Surrogate-model predictions

Pt2Si3 (10-10)/WC (10-10); ML-predicted r2SCAN+rVV10; work of separation (WoS) 2.91 J m-2
SrBi2O4 (100)/OsAl2 (001); ML-predicted r2SCAN+rVV10; work of separation (WoS) 1.02 J m-2
SrPd5 (0001)/K3Sb (0001); ML-predicted r2SCAN+rVV10 (remark: this method failed a lab check: work of separation); work of separation (WoS) 1.35 J m-2
Ti3Al (20-21)/Au (100); ML-predicted r2SCAN+rVV10; work of separation (WoS) 3.88 J m-2
Pa-3 PdSb2(100) on P4/nmm TaMoN(001); ML-predicted r2SCAN+rVV10; work of separation (WoS) 1.13 J m-2
Fm-3m Rh(100) on Fdd2 Sr3As4(110); ML-predicted r2SCAN+rVV10 (remark: this method failed a lab check: work of separation); work of separation (WoS) 2.66 J m-2
NbAs2 (20-1)/LaH2 (110); ML-predicted r2SCAN+rVV10; work of separation (WoS) 1.92 J m-2
Ni (110)/InP (110); ML-predicted r2SCAN+rVV10 (remark: this method failed a lab check: work of separation); work of separation (WoS) 3.12 J m-2
Pnma SrTa2O6(100) on Fm-3m KH(110); ML-predicted r2SCAN+rVV10; work of separation (WoS) 0.91 J m-2
BiTi8O7 (010)/AlTi4N3 (0001); ML-predicted r2SCAN+rVV10; work of separation (WoS) 3.35 J m-2
TaSi2 (10-10)/Li2AgSb (110); ML-predicted r2SCAN+rVV10 (remark: this method failed a lab check: work of separation); work of separation (WoS) 1.91 J m-2
Ba2OTe (001)/SiO2 (100) (I-42d); ML-predicted r2SCAN+rVV10; work of separation (WoS) 1.06 J m-2
Bi2TeO6 (010)/La3TaO7 (100); ML-predicted r2SCAN+rVV10; work of separation (WoS) 1.11 J m-2
R-3c Ni3C(10-14) on Fm-3m TaN(100); ML-predicted r2SCAN+rVV10; work of separation (WoS) 3.39 J m-2
Pd4S (100)/CaTiO3 (001); ML-predicted r2SCAN+rVV10 (remark: this method failed a lab check: work of separation); work of separation (WoS) 1.19 J m-2
I4/mcm Ta5Si3(101) on R-3c Ga2O3(01-12); ML-predicted r2SCAN+rVV10 (remark: this method failed a lab check: work of separation); work of separation (WoS) 2.65 J m-2
RbLuO2 (10-14)/SrSi6N8 (110); ML-predicted r2SCAN+rVV10; work of separation (WoS) 1.3 J m-2
As2Te3 (001)/SrIn2P2 (0001); ML-predicted r2SCAN+rVV10; work of separation (WoS) 0.99 J m-2
R-3m Bi(01-12) on P63/mmc Zn(0001); ML-predicted r2SCAN+rVV10; work of separation (WoS) 0.8 J m-2
Y2BiO2 (101)/CdP2 (100); ML-predicted r2SCAN+rVV10 (remark: this method failed a lab check: work of separation); work of separation (WoS) 0.84 J m-2
R-3m Sb(0001) on Fm-3m Pt(100); ML-predicted r2SCAN+rVV10; work of separation (WoS) 2.55 J m-2
Sr3GeO (010)/Ba2HfS4 (001); ML-predicted r2SCAN+rVV10; work of separation (WoS) 0.98 J m-2
FePd (001)/SrZnF4 (001); ML-predicted r2SCAN+rVV10 (remark: this method failed a lab check: work of separation); work of separation (WoS) 1.17 J m-2
P4132 Nb3Al2C(100) on Fm-3m Pd(111); ML-predicted r2SCAN+rVV10; work of separation (WoS) 4.48 J m-2
Au (111)/Ru4Si3 (001); ML-predicted r2SCAN+rVV10; work of separation (WoS) 2.91 J m-2
ThSe (100)/Cs2O (0001); ML-predicted r2SCAN+rVV10 (remark: this method failed a lab check: work of separation); work of separation (WoS) 0.23 J m-2
YZn (110)/Ac (111); ML-predicted r2SCAN+rVV10; work of separation (WoS) 1.75 J m-2
K(110) on OsB2(210) (ruthenium diboride structure); ML-predicted r2SCAN+rVV10 (remark: this method has passed no lab check, and failed one on pairs that react); interfacial cleavage energy 1.35 J m-2
TaSi2 (10-10)/ZrRu (110); ML-predicted r2SCAN+rVV10; work of separation (WoS) 4.37 J m-2
KN3 (112)/BaO (100); ML-predicted r2SCAN+rVV10; work of separation (WoS) 0.28 J m-2
MgB2 (10-11)/BaAg2 (112); ML-predicted r2SCAN+rVV10; work of separation (WoS) 1.5 J m-2
Pm-3m Ba3SnO(100) on Ibam Ti6Ge5(010); ML-predicted r2SCAN+rVV10; work of separation (WoS) 1.73 J m-2